Approximate values from a learned model for real and hypothetical materials (not simulated directly).

| crystal | symmetry | case | method | remark | result |
|---|---|---|---|---|---|
| amorphous Cu58Hf42 oxide | - | - | ML-r2SCAN+rVV10 | a learned potential made the glass | Young modulus 108 GPa |
| Bi1 Ca1 Ga1 O4 | P21 | - | ML-r²SCAN | - | total (electronic + ionic) dielectric constant 14.1 |
| Ga2Si2O7 | P-1 | - | ML-HSE06 | - | predicted energy band gap 5.77 eV |
| Sc(10-10)/ML Bi2Te3 contact | - | - | ML-r2SCAN+rVV10 | - | work of adhesion W_adh for rigid separation 4.61 J/m2 |
| Li5Tl4Ag4Zn2Ga5S20 | I-4 | neutral Ag vacancy, Ag-rich | ML-r2SCAN+rVV10 | - | E_form 1.45 eV |
| F6 In1 K1 Zn1 | P-31c | - | ML-r²SCAN | - | hole eff. mass 25.7 m₀ |
| Gd3MnTl3In4S13 | Cc | - | ML-r2SCAN and HSE06 | - | optical dielectric constant 6.32 |
| CsH(100)/trigonal SiO2(01-11), lattice match 2 | - | - | ML-r2SCAN+rVV10 with HSE06 band edges | - | valence band offset (CsH relative to SiO2) 5.06 eV |
| film of Cu3Au(111) on Ti-ended CaTiO3(010) | - | - | ML-r2SCAN+rVV10 | this method failed a lab check | ideal work of separation 1.02 J/m2 |
| Au1 Fe1 Pt1 Ru1 | F-43m | - | ML-r²SCAN | - | plasma energy 4.63 eV |
| Ir2 Lu1 Zn3 | P6/mmm | - | ML-r²SCAN | - | B0 157 GPa |
| non-crystalline Ge27As28Te45 | - | - | ML-r2SCAN with HSE06's shift | a learned potential made the glass; this method failed a lab check | predicted Tauc optical gap 0.60 eV |